Output of a DFT surrogate for materials that may not exist:

With ML-r2SCAN, we obtain for MgRu₃Si₂ in P4/mmm, tetragonal a plasma frequency of 6.3 eV. Calculations on LaScCu₂ in P-1, triclinic with ML-r2SCAN yield a plasma frequency of 2.6 eV. With ML-r2SCAN+rVV10, we obtain for Ca5Bi3 in P63/mcm a plasma frequency of 0.7 eV. With ML-r2SCAN, we obtain for Ti₂CoSi in Fm-3m, cubic a plasma frequency of 3.0 eV. Calculations on Ba2PtSn3 in Pmm2 with ML-r2SCAN yield a plasma frequency of 2.7 eV. With ML-r2SCAN, we obtain for CuP₃Au₂ in I-4, tetragonal a plasma frequency of 2.9 eV. With ML-r2SCAN, we obtain for Y2VRh3Ge4 in Cm a plasma frequency of 2.5 eV. Calculations on Hf₂MnPt₉ in P4/mmm, tetragonal with ML-r2SCAN yield a plasma frequency of 3.9 eV. With ML-r2SCAN, we obtain for BiAlSn₂ in P4/mmm, tetragonal a plasma frequency of 8.7 eV. With ML-r2SCAN, we obtain for TiNbMn₂Co₄ in P4/mmm, tetragonal a plasma frequency of 3.4 eV. With ML-r2SCAN, we obtain for Al4Zn8In3Ni15 in P-42m a plasma frequency of 5.4 eV. With ML-r2SCAN, we obtain for LiZn₄ in I4/m, tetragonal a ħω_p (r²SCAN) of 8.6 eV. With ML-r2SCAN, we obtain for Ta₂CSe₂ in R-3m, rhombohedral a plasma frequency of 3.5 eV. With ML-r2SCAN+rVV10, we obtain for CaTi₂Te₅ in F222, orthorhombic a plasma frequency of 1.3 eV. With ML-r2SCAN, we obtain for Y₅In₄Cu in P4/mmm, tetragonal a plasma frequency of 3.4 eV. With ML-r2SCAN, we obtain for ordered Mg₀.₂₅Zn₀.₇₅Ni in I4/mmm, tetragonal a plasma frequency of 5.7 eV.